ML estimates for materials that may not exist (not first-principles results)

Within ML-r2SCAN, the Hf7Sr2O16(10-11) surface in R-3 is found to have an ionization energy of 6.34 eV.
the MoAl2InO6(10-11) surface in P-3m1 was studied in ML-r2SCAN, where its ionization energy equals 5.03 eV.
The (110) surface of ZnHf2O5 in Cmcm was studied in ML-r2SCAN, where its ionization energy equals 6.70 eV.
The (10-14) surface of Bi2CdSe4 in R-3m was studied in ML-r2SCAN+rVV10, where its ionization energy equals 5.13 eV.
the Mo2CuTmO8(100) surface in P2/c was studied in ML-r2SCAN (remark: 4f levels left out), where its ionization energy equals 5.21 eV.
Within ML-r2SCAN, the (112) surface of Ra2AuInO4 in P4/mmm is found to have an ionization energy of 4.16 eV.
the CoPuSb(110) surface in F-43m was studied in ML-r2SCAN+rVV10, where its ionization energy equals 3.63 eV.
the Ca3B2O6(101) surface in Pnnm was studied in ML-r2SCAN, where its ionization energy equals 5.12 eV.
The (110) surface of NaBa2GaSe4 in I-42m was studied in ML-r2SCAN+rVV10, where its ionization energy equals 4.22 eV.
Within ML-r2SCAN, the ZrSi2N4(10-11) surface in R-3m is found to have an ionization energy of 5.80 eV.
the Ti2LaKO6(110) surface in Fm-3m was studied in ML-r2SCAN+rVV10, where its ionization energy equals 6.36 eV.
Within ML-r2SCAN, the (102) surface of Ba2ZrH8 in Pnma is found to have an ionization energy of 5.09 eV.
Within ML-r2SCAN, the Zn2I5F(001) surface in Pmma is found to have an ionization energy of 6.06 eV.
the Cd2YCsO4(001) surface in C2/m was studied in ML-r2SCAN+rVV10, where its ionization energy equals 2.38 eV.
the W3Gd2O12(100) surface in P2_13 was studied in ML-r2SCAN+U+rVV10, where its ionization energy equals 8.13 eV.
the In5KTe8(101) surface in P2 was studied in ML-r2SCAN+rVV10, where its ionization energy equals 5.32 eV.